Crystal & Theory & Remark & Formation energy [eV/atom] \\
\hline
amorphous Si30.6Sr4.2Y3O46.6N15.5 & ML-r2SCAN & a learned potential made the glass & -2.50 \\